## Rh4SnPC2 [No. 187]
ML-r2SCAN results
solar absorptance αs (opaque): 46.8 %